Ga2HgSeS3 (space group P1), (01-1) surface
functional: ML-DFT-r2SCAN
r²SCAN adsorption energy of OH: 0.6 eV

Pt42FeCr9Mg7 (space group P4/mmm)
functional: ML-DFT-PBEsol
estimated band-gap energy: 0.0 eV